Surrogate-model predictions for possibly hypothetical materials (not simulated directly).

Crystal  Space group  Functional  Static k value
CsMg$_2$P$_3$O$_{10}$  #60  ML-r²SCANh  5.65
Ba2Ge3O8  C2/m  ML-HSE06 hybrid DFT  13.5